Machine-learning estimates, not calculations

[surrogate HSE] anatase titanium dioxide, Y-K pair (Y_Ti–Kᵢ): binding energy (positive if they attract) (Y_Ti(0) + K_i(+1) → Y_Ti–K_i(+1)) = 0.03 eV
[ML-predicted HSE] 2H-tungsten diselenide, Hf-Li pair (Hf_W–Li_W): binding energy (positive if they attract) (Hf_W(-1) + Li_W(-1) → Hf_W–Li_W(-2)) = 0.68 eV
[ML-predicted HSE] cubic diamond (carbon), Mg-Nb pair (Mg_C–Nb_C): binding energy (positive if they attract) (Fermi level at mid-gap) = 4.38 eV
[ML-HSE] AlN (aluminum nitride), C-N pair (C_N–Nᵢ): binding energy (positive if they attract) (C_N(+1) + N_i(+1) → C_N–N_i(+2)) = 3.13 eV
[surrogate HSE] diamond-cubic Ge (space group Fd-3m), Be on Ge's site next to Sn on Ge's site: binding energy (positive if they attract) (Be_Ge(-2) + Sn_Ge(0) → Be_Ge–Sn_Ge(-2)) = 0.01 eV
[ML-HSE] beta-gallium oxide, Li-Fe pair (Li_Ga–Feᵢ): binding energy (positive if they attract) (Li_Ga(-1) + Fe_i(+2) → Li_Ga–Fe_i(+1)) = 2.23 eV
[ML-estimated HSE] θ-alumina (space group C2/m), Li-Te pair (Li_Al–Te_O): binding energy (positive if they attract) (between neutral defects) = 4.19 eV
[ML-HSE] low quartz (silica), C dopant on a Si site paired with a vanadium interstitial: binding energy (positive if they attract) (Fermi level at mid-gap) = 1.3 eV
[ML-estimated HSE] monoclinic hafnium oxide, vacancy-N pair (V_O–Nᵢ): binding energy (positive if they attract) (Fermi level at the host's own trapped hole's level) = -0.52 eV
[estimated HSE] GaN (gallium nitride), Ta-Ti pair (Ta_Ga–Ti_Ga): binding energy (positive if they attract) (Fermi level at the conduction band's bottom) = 0.46 eV
[ML-predicted HSE] 4H-silicon carbide, As-Sb pair (As_C–Sb_C): binding energy (positive if they attract) (As_C(+1) + Sb_C(+1) → As_C–Sb_C(+2)) = -0.65 eV
[ML-HSE] Cu2O (space group Pn-3m), Ga on Cu's site next to Ge on Cu's site: binding energy (positive if they attract) (Ga_Cu(0) + Ge_Cu(-1) → Ga_Cu–Ge_Cu(-1)) = 0.1 eV
[ML-predicted HSE] bixbyite In2O3 (space group Ia-3), interstitial Cu next to interstitial Ni: binding energy (positive if they attract) (Cu_i(+1) + Ni_i(+2) → Cu_i–Ni_i(+3)) = -0.46 eV
[estimated HSE] wurtzite ZnO (space group P63mc), As on O's site next to B on Zn's site: binding energy (positive if they attract) (As_O(+3) + B_Zn(+1) → As_O–B_Zn(+4)) = 0.63 eV
[ML-predicted HSE] hexagonal La2O3 (space group P-3m1), interstitial K next to interstitial Li: binding energy (positive if they attract) (between neutral defects) = 0.5 eV
[ML-HSE] ZnTe (zinc telluride), C-Li pair (C_Zn–Li_Zn): binding energy (positive if they attract) (C_Zn(0) + Li_Zn(-1) → C_Zn–Li_Zn(-1)) = 0.26 eV
[ML-HSE] cubic Sc2O3 (space group Ia-3), Br on O's site next to P on O's site: binding energy (positive if they attract) (Br_O(+1) + P_O(+3) → Br_O–P_O(+4)) = 0.2 eV
[ML-HSE] rhombohedral lanthanum aluminate (space group R3̄c), P-Si pair (P_La–Si_Al): binding energy (positive if they attract) (P_La(-3) + Si_Al(+1) → P_La–Si_Al(-2)) = 0.6 eV
[ML-predicted HSE] α-quartz germanium dioxide (space group P3₁21), Ga dopant on an O site paired with a vanadium interstitial: binding energy (positive if they attract) (Ga_O(+1) + vanadium_i(+1) → Ga_O–vanadium_i(+2)) = 1.22 eV
[estimated HSE] zinc-blende GaSb (space group F-43m), Be on Ga's site next to Sn on Ga's site: binding energy (positive if they attract) (Fermi level at the valence band's top) = 0.25 eV
[ML-estimated HSE] zinc-blende SiGe (space group F4̄3m), C-Mg pair (C_Si–Mg_Ge), atomically ordered alloy: binding energy (positive if they attract) (between neutral defects) = 0.83 eV
[ML-estimated HSE] GaAs (gallium arsenide), Si-Li pair (Si_Ga–Liᵢ): binding energy (positive if they attract) (Si_Ga(+1) + Li_i(+1) → Si_Ga–Li_i(+2)) = -0.38 eV
[estimated HSE] Si (silicon), As-Mn pair (As_Si–Mnᵢ): binding energy (positive if they attract) (As_Si(+1) + Mn_i(0) → As_Si–Mn_i(+1)) = 0.08 eV
[ML-predicted HSE] rutile tin dioxide, C-Na pair (C_O–Naᵢ): binding energy (positive if they attract) (Fermi level at mid-gap) = -0.59 eV